{"compound": "bilayer Ni2PTe2", "method": "ML-r2SCAN+rVV10", "remark": "this method failed a lab check", "work of adhesion [J/m^2]": 0.361}
{"compound": "CuAu(101)/BeAl2O4(101) stack", "method": "ML-r2SCAN+rVV10 with HSE06 band edges", "φBn [eV]": 4.99}
{"compound": "(010) orthorhombic Mn7Zr4O22 surface", "space_group": "#65", "method": "ML-r2SCAN", "E_vac − E_VBM [eV]": 7.05}
{"compound": "monoclinic Sn8GaMg8Sr3", "space_group": "#11", "method": "ML-r2SCAN", "predicted bandgap energy [eV]": 0.00}
{"compound": "RaSr2GdNF6", "space_group": "P-1", "method": "ML-r2SCAN and HSE06", "ε_inf": 2.79}
{"compound": "trigonal Cr2MgRaO8", "space_group": "#164", "system": "neutral Ra vacancy (V_Ra), Ra-rich", "method": "ML-r2SCAN", "formation enthalpy [eV]": 11.33}
{"compound": "cubic Ir4Ca3Si4", "space_group": "#217", "method": "ML-PBEsol", "shear elastic modulus [GPa]": 53}
{"compound": "tetragonal Y2Si2O7", "space_group": "#140", "system": "neutral Y vacancy (V_Y), Y-rich", "method": "ML-r2SCAN", "formation enthalpy [eV]": 15.68}
{"compound": "F-43m GaSb(110)/P-4m2 InGaP2(100) [zincblende (110)]", "method": "ML-r2SCAN+rVV10 with HSE06 band edges", "VBM of GaSb relative to InGaP2 [eV]": 0.79}
{"compound": "ML MoSSe (Se side down) on an Ir(100) electrode", "method": "ML-r2SCAN+rVV10 with HSE06 band edges", "remark": "this method failed a lab check", "φBn [eV]": 1.01}
{"compound": "Pm-3m TmAu(100)/Fm-3m PbTe(111) stack", "method": "ML-r2SCAN+rVV10 with HSE06 band edges", "remark": "this method failed a lab check; 4f levels left out", "φBn [eV]": -0.45}
{"compound": "monoclinic Cu4La3Si2", "space_group": "#12", "method": "ML-r2SCAN", "E_f [eV per atom]": -0.49}
{"compound": "C3H3NOS2", "space_group": "P21/c", "system": "(011) surface, from the bulk band edges", "method": "ML-r2SCAN", "E_vac − E_VBM [eV]": 5.73}
{"compound": "BaPtTeO6", "space_group": "P312", "method": "ML-r2SCAN", "E_f [eV per atom]": -1.55}
{"compound": "monoclinic Al4Ir5Zr", "space_group": "#12", "method": "ML-r2SCAN", "E_f [eV per atom]": -0.96}
{"compound": "sphene (TiCaSiO5)", "space_group": "#15", "system": "substitutional Li impurity at the Ca site (Li_Ca)", "method": "ML-HSE06", "remark": "further charges may be stable", "(0/-) defect level above the top of the valence band [eV]": 1.02}